A fitted model's guesses (not first-principles results):

Compound & Space group & Theory & Remark & Result \\
\hline
YAu/AlP(001) interface & - & ML-r2SCAN with HSE06 band edges & this method failed a lab check & φ$_{Bn}$ 0.22 eV \\
trigonal AcSc(PO$_{4}$)$_{2}$(0001) surface & P$\bar{3}$m1 & ML-DFT (r2SCAN) & - & ionization potential (IP) 5.06 eV \\
tetragonal ZrTi$_{4}$Cu & P4/mmm & ML-r2SCAN, from the Fermi surface & - & average plasma frequency 3.31 eV \\
Ga(010)/single-layer TiS$_{3}$ junction & - & ML-r2SCAN+rVV10 with HSE06 band edges & this method failed a lab check & φ$_{Bn}$ 0.18 eV \\